Rough figures, taken from calculations and perturbed at random.

Evaluating the p-type Schottky barrier for the P6/mmm HfB2(0001)/P-1 Mg2V2O7(001) interface (remark: this method failed a lab check: a barrier's change between two metals on one substrate) with approximate r2SCAN+rVV10 with HSE06 band edges gives about 4.12 eV.
Within the approximate r2SCAN+rVV10 with HSE06 band edges approximation, the p-type Schottky barrier for Pm-3m Ti3AlN(110) on P212121 Ag2SiO3(001) (remark: this method failed a lab check: a barrier's change between two metals on one substrate) takes the value 1.54 eV.
Within approximate r2SCAN with HSE06 band edges, the p-type Schottky barrier for AuPb2 on diamond(110) (remark: this method failed its lab check) comes to about 1.83 eV.
Applied to the interface between Tm and SiGe(110) (remark: 4f levels left out), approximate r2SCAN with HSE06 band edges gives the p-type Schottky barrier as about 0.8 eV.
The table lists the approximate r2SCAN+rVV10 with HSE06 band edges p-type Schottky barrier for the P-6m2 ZrTe(11-20)/P63mc ZnS(0001)A [4H polytype] interface (remark: this method failed a lab check: a barrier's change between two metals on one substrate) as about 2.26 eV.
Within the approximate r2SCAN with HSE06 band edges approximation, the p-type Schottky barrier for Nb4N5 on Cd2SeTe(001) (remark: this method failed its lab check) takes the value 0.45 eV.
Going by approximate r2SCAN with HSE06 band edges, the p-type Schottky barrier for crystalline Hf3TaN4 on amorphous Al2O3 with 7 O/nm² between them (remark: a learned potential made the glass; doubtful) should be about 3.12 eV.
This section concerns the interface between InBi and Si(111) (remark: this method failed its lab check), whose p-type Schottky barrier in approximate r2SCAN with HSE06 band edges is 0.1 eV.
Approximate r2SCAN with HSE06 band edges predicts the p-type Schottky barrier for the interface between IrSn and 4H-SiC(000-1) (remark: this method failed its lab check) to be about 1.54 eV.
Within approximate r2SCAN with HSE06 band edges, the p-type Schottky barrier for the interface between YH2 and ZnS(001) (remark: this method failed its lab check) comes to 2.07 eV.
